Approximate values from a learned model.

| Formula | Space group | Case | Functional | Remark | Result |
|---|---|---|---|---|---|
| amorphous Ge17S37Te46 | - | - | ML-r2SCAN+rVV10 | a learned potential made the glass | material density 4.33 g/cm^3 |
| Ho4C2As | P4mm | - | ML-DFT-r2SCAN | - | plasma frequency ω$_{p}$ 1.96 eV |
| Li$_{4}$FeSe$_{3}$ | No. 15 | - | ML-DFT-r2SCAN | - | predicted energy gap 0.98 eV |
| Ca6CoO7 | R-3 | - | ML-r2SCAN, quasi-harmonic to first order | - | average linear CTE at 300 K (r2SCAN) 13.1 ×10⁻⁶ K⁻¹ |
| Ca2CoSbO6 | C2/m | O migration by the vacancy mechanism, charge: -2, path: the easiest | ML-HSE06 on a learned potential's paths | - | migration barrier 0.89 eV |
| SrCo$_{2}$Ge$_{2}$B(1 1 2) | No. 123 | - | ML-DFT-r2SCAN | - | WF 3.78 eV |
| Zr$_{4}$In$_{2}$Si$_{3}$O$_{17}$ | No. 111 | - | ML-DFT-r2SCAN | - | formation energy per atom -3.10 eV per atom |
| gallium phosphide | No. 216 | substitutional Mg impurity at the Ga site (Mg$_{Ga}$) | ML-DFT-HSE06 | further charges may be stable | E(-/0) - E$_{VBM}$ 0.05 eV |
| LiZnGe$_{3}$N$_{5}$ | No. 4 | - | ML-DFT-r2SCAN | - | predicted energy gap 2.67 eV |
| amorphous Y92Al8 oxynitride with 29% N | - | - | ML-r2SCAN+rVV10 | a learned potential made the glass | energy of formation -3.09 eV per atom |
| Sr$_{2}$PuNpTl$_{4}$S$_{8}$ | No. 12 | antisite S on the Tl sublattice (S$_{Tl}$) | ML-DFT-HSE06 | further charges may be stable | E(-/0) - E$_{VBM}$ 0.57 eV |
| fcc aluminum | - | dilute Sn solute | ML-DFT-r2SCAN | - | enthalpy of solution from the pure element 1.14 eV |
| NiH$_{4}$N$_{4}$O$_{6}$ | No. 20 | - | ML-DFT-r2SCAN | - | ε$_{∞}$ 2.88 |
| amorphous 81.2HfO$_{2}$-17.3SiO$_{2}$-1.5Ga$_{2}$O$_{3}$ (mol%) | - | - | ML-r2SCAN+rVV10 | a learned potential made the glass | Young's modulus of elasticity 133 GPa |
| rubidium hydrogen sulfate | No. 14 | - | ML-DFT-r2SCAN | - | ε$_{∞}$ 2.19 |
| PdCu4Au3 | Pmma | neutral Cu vacancy, Cu-rich | ML-DFT-r2SCAN | - | energy of formation 0.67 eV |